## monoclinic C₄H₁₂AuAsSe₅ in #9
ML-r2SCAN+rVV10 shifted to the HSE06 gap results
refractive index at long wavelengths: 2.36

## orthorhombic Cs₅Am₂Se₄BrCl₈ in #71
ML-r2SCAN+rVV10 shifted to the HSE06 gap results
refractive index at long wavelengths: 2.07